Surrogate-model predictions

We ran surrogate HSE06 on the Sc_Hf-O_i pair in Hf0.5Zr0.5O2 in hafnia's polar orthorhombic form, with Hf and Zr in alternate (001) planes (remark: shallow levels aren't counted) and found that its energy of the +2/+1 transition above the valence band top is 0.62 eV.
When the Si_W-V_W complex in bulk 2H-WSe2 is calculated with surrogate HSE06 (remark: shallow levels aren't counted), the -2/-3 ionization level above the VBM is 1.3 eV.